Estimates, from a fitted model

Each compound, then its ML-estimated enthalpy of formation from the elements [eV atom⁻¹]
CoBi, 0.10
OS, -0.85
Na2PtBr4 (P4/mmm), -1.22
ZnCrO4, -1.72
P2Te, -0.05
LaSc, -0.07
O15S5Sr6, -2.52
S4SeTl2, -0.16
H3MoN3, -0.14
NZn, 0.10
Al3Re, -0.33
Ga3Si, -0.05
ZrFeAg2S4, -0.86
CGa4O4, -1.72
Ca13Si9, -0.56
Ba2F7O3Pr3, -4.10
SbY2Zr, -0.78
Sn3Zn5, -0.02
AlO, -2.82
ClNSi, -1.35
Be3Cl8K2, -1.93
Pr6Sc4S15, -2.33
Na2PtF6, -2.27
Cs3Al5HgTe10, -0.82